These calculated values have been blurred a little, so none is exact

approximate r2SCAN predicts that sulfur hopping via vacancies in Si3N4 (P63/m) (β-phase, on N's site, paired with a vacancy of N, charge +2) has a rate-limiting migration barrier (in all three dimensions) of 4.74 eV.
approximate HSE06 predicts that Pt on interstitial sites in the +2 charge state in La2O3 (P-3m1) (hexagonal) has a kinetic barrier to long-range diffusion (within the (0 0 1) plane) of 2.33 eV.
approximate r2SCAN gives interstitial Zn atoms carrying total charge +2 in β-Ga2O3 a long-range migration barrier (along [0 1 0]) of 0.64 eV.
approximate HSE06 predicts that As_int in charge state -1 in Al2O3 (R-3c) (corundum) has a migration energy (in all three dimensions) of 1.08 eV.